Calculated results with some random noise added

Task: estimate the approximate HSE06 result for a F atom occupying an O site next to a H atom at an interstitial site in HfZrO4 [Pc] (an ordered alloy).
Answer: energy of the 0/-2 transition above the valence band top 5.1 eV

Q: What does approximate HSE06 give for F on O's site next to Ti on Hf's site in monoclinic HfO2?
A: The binding energy with pair and constituents neutral is 2.87 eV.

Q: What does approximate HSE06 give for a nearest-neighbor pair of an Al_Si substitution and substitutional aluminum on the silicon sublattice in α-quartz SiO2?
A: The energy of the 0/-1 transition above the valence band top is 0.93 eV.

Q: What does approximate HSE06 give for the nearest-neighbour configuration of an interstitial C atom and one P atom in place of a host C atom in C [Fd-3m] (remark: P_C–C_i(0) is lower with its parts further apart)?
A: The neutral-state association energy is 3.99 eV.